Estimated by a model fitted to DFT

Task: estimate the ML-predicted r²SCAN+rVV10 result for an YTaO₄(001)/Cu₃NbSe₄(110) junction.
Answer: work of separation 0.8 J/m²